# Properties predicted by machine learning for known or invented materials

Ba₆Sb₂Te₃ in Ibca, no. 73; ML-r²SCAN; ε_inf 6.62
Rb₂Li₂ZrS₄ in C2/m, no. 12; ML-r²SCAN; ε_inf 4.78
Ca₃Sn₂Pb₃Br₁₆ in R3̄m, no. 166; ML-HSE; ε_inf 3.92
LiAlTe2 in Pmn21; ML-HSE; ε_inf 5.70
SrFeSi₄O₁₀ in P2₁2₁2, no. 18; ML-HSE; ε_inf 2.51
Li2Si3S in P21/c; ML-HSE; ε_inf 8.3
W2SeS3 in P3m1; ML-HSE; ε_inf 10.8
TlInS₂ in I4/mcm, no. 140; ML-r²SCAN; high-frequency dielectric constant ε_∞ (r2SCAN) 7.28